These calculated values have been blurred a little, so none is exact.

The approximate HSE06 data give the binding energy (positive if they attract) (between neutral defects) for a defect pair of an indium atom occupying a hafnium lattice site and an oxygen vacancy defect in monoclinic HfO2 (P2_1/c) as 4.9 eV.
For C on O's site next to Zr on Al's site in α-Al2O3 (R-3c), approximate HSE06 gives the transition level above valence band (+3/+2) as 2.5 eV.
Checked the approximate HSE06 binding energy (positive if they attract) (between neutral defects) for a defect pair of a sodium atom occupying a strontium lattice site and a sodium atom occupying a strontium lattice site in tetragonal SrTiO3 (remark: sensitive to the host's soft mode; the perfect host can distort, which the reference lacks; the host may rearrange around Na_Sr–Na_Sr(0)) and got about 0.85 eV.
Property: segregation energy (from the interior of Si); system: As in place of Ge or Si at the interface of Si0.75Ge0.25 on Si(001) (0.84×10¹⁴ per cm²) (remark: the alloy is an ordered stand-in); approximate r2SCAN value: 0.00 eV.
For hexagonal InN(10-10) with a cubic BAs(111)B overlayer, the valence offset (film less substrate) at the approximate r²SCAN+rVV10 with HSE06 band edges level of theory is 1.79 eV.
What does approximate HSE06 give for the migration barrier (within the (0 0 1) plane) of He_i diffusion in tetragonal SnO (q = 0)? about 0.3 eV.
Within the approximate r2SCAN approximation, the segregation energy per defect for the S-doped Cu Σ17(530) grain boundary (tight substitutional site) takes the value -0.70 eV.
For reference, the approximate HSE06 binding energy (positive if they attract) (between neutral defects) for a defect pair of a boron atom occupying a germanium lattice site and a boron atom occupying a silicon lattice site in zinc blende SiGe (F-43m, an ordered alloy) (remark: B_Si(-1) can rearrange into a lower defect) is -0.6 eV.
Approximate HSE06 | a defect pair of a fluorine atom occupying an oxygen lattice site and a silicon atom occupying a scandium lattice site in bixbyite Sc2O3 | binding energy (positive if they attract) (Fermi level at the conduction band's bottom) | 0.98 eV
Using approximate PBE0, we find that the binding energy (positive if they attract) (C_Si(0) + Na_i(+1) → C_Si–Na_i(+1)) for a defect pair of a carbon atom occupying a silicon lattice site and sodium at an interstitial site in low quartz (SiO2) (remark: C_Si–Na_i can rearrange into a lower defect) is about 0.6 eV.
[approximate HSE06] The binding energy (positive if they attract) (between neutral defects) for a defect pair of an aluminum atom occupying a zinc lattice site and a hafnium atom occupying an indium lattice site in InGaZnO4 (indium gallium zinc oxide) (P2/m, an ordered alloy) is -0.15 eV.
For Na migration by the vacancy mechanism in CaF2 (Fm-3m, fluorite-type, on Ca's site, paired with a vacancy of Ca, charge -3) (remark: The guest and the vacancy have formal charges of one sign, so they may repel, and be kept together only by the definition), the top of the highest hop in which the guest moves at the approximate HSE06 level of theory is 1.60 eV.
System: a Σ19(116) grain boundary in Mo, second form, with C in hole 1; functional: approximate r2SCAN; segregation energy per defect: about -1.2 eV.
We report the approximate HSE06 metastable transition level above valence band (0/-1) for a defect pair of a carbon atom occupying an aluminum lattice site and hydrogen at an interstitial site in sapphire (Al2O3) as about 5.38 eV.
Question: For a defect pair of a substitutional boron dopant and oxygen at an interstitial site in diamond cubic Si (Fd-3m), what is the binding energy (positive if they attract) (B_Si(-1) + O_i(0) → B_Si–O_i(-1)) in approximate r2SCAN? Answer: 0.63 eV.
Density functional theory with approximate r2SCAN puts the solute-vacancy binding energy (positive if they attract) for diffusion of the Nb_Al-v_Al complex in fcc Al at 0.06 eV.
The predicted transition level above valence band (0/-1) for a defect pair of a fluorine atom occupying an oxygen lattice site and an oxygen vacancy defect in monoclinic ZrO2 (P2_1/c), using approximate r2SCAN, is about 4.34 eV.
